# A fitted model's guesses for materials that may not exist (not calculations)

Compound	Symmetry	System	Theory	Result
YTiN2	R-3m, rhombohedral	(10-14) facet	ML-r²SCAN	adsorption energy of H by r2SCAN -0.15 eV
Mo2ZnN	P63/mmc, hexagonal	migration of the N vacancy, path: the easiest	ML-r²SCAN on a learned potential's paths	migration barrier 2.05 eV
Ba2Zn	Pnnm, orthorhombic	-	ML-r²SCAN	formation energy -0.10 eV/atom
La23GdCu7NaO48	C2, monoclinic	-	ML-r²SCAN+U	shear modulus 53 GPa
Sc4Pd5Pt5Rh2	C2/m, monoclinic	-	ML-r²SCAN	plasma frequency 3.36 eV
La6H11C3NO5	Cmmm, orthorhombic	-	ML-r²SCAN	estimated band gap 2.66 eV
Mg14ZnFeO16	Pmmm, orthorhombic	-	ML-HSE	electronic permittivity 3.16
Mg2AlGe	P21/m, monoclinic	-	ML-HSE	estimated band gap 0.00 eV